Within ML-r2SCAN+rVV10, TlYTe2 in R-3m, #166 is found to have an estimated energy gap of 0.77 eV. Within ML-r2SCAN, the (11-20) surface of caesium hexafluorobismuthate in R-3, #148 (from the bulk band edges) is found to have a VBM depth below vacuum of 10.23 eV. The (10-10) surface of BaAl(CrO3)F2 in P-62c, #190 was studied in ML-r2SCAN+rVV10, where its surface energy equals 1.33 J/m². Within ML-r2SCAN, Sc8Sb4Se3 in C2/m, #12 is found to have an estimated energy gap of 0.00 eV.